| Formula | Symmetry | Theory | Elastic constant (C66) [GPa] |
|---|---|---|---|
| Pd6Mg2Sb | C2/m | ML-DFT (r2SCAN) | 51 |
| ordered SnAs0.75P0.25 | P4/mmm | ML-DFT (r2SCAN) | 57 |
| Ag2SiSe3 | Cc | ML-r2SCAN+rVV10 | 14 |
| VIn5O6 | Pm | ML-r2SCAN+U | 33 |
| CoNbB | P4/nmm | ML-r2SCAN+rVV10 | 216 |
| InLa6Ge2 | Immm | ML-DFT (r2SCAN) | 24 |
| GaPdGe | Ima2 | ML-DFT (r2SCAN) | 35 |
| Cu4AuGa2 | Immm | ML-DFT (r2SCAN) | 63 |
| ZnRhTi4 | P4/mmm | ML-DFT (r2SCAN) | 68 |
| Mo3Cr7V21Hf | I4/mmm | ML-DFT (r2SCAN) | 43 |
| MoZrO4 | C2/c | ML-r2SCAN+U | 81 |
| Pd5Bi | Cc | ML-r2SCAN+rVV10 | 39 |
| C10H10O8Ni | P4/mbm | ML-r2SCAN+rVV10 | 17 |
| Zn8Pt2Co3 | Cmmm | ML-DFT (r2SCAN) | 55 |
| Ca2AgSc | P21/m | ML-DFT (r2SCAN) | 18 |
| C11H13NSc | P2_1 | ML-r2SCAN+rVV10 | 6 |
| BiIr4Pd3 | I4/mmm | ML-DFT (r2SCAN) | 78 |
| MgAg | Cmcm | ML-DFT (r2SCAN) | 32 |
| Au4ScSr | P4/mmm | ML-DFT (r2SCAN) | 50 |
| Ru2FeB2 | Cmmm | ML-DFT (r2SCAN) | 159 |
| RuMg6Si2 | P4/mmm | ML-DFT (r2SCAN) | 46 |
| NiIrOsGe | P4mm | ML-DFT (r2SCAN) | 116 |
| C7H4Ag2O6Ge | P-1 | ML-r2SCAN+rVV10 | 11 |
| Sr2PtCuCo4 | Amm2 | ML-DFT (r2SCAN) | 42 |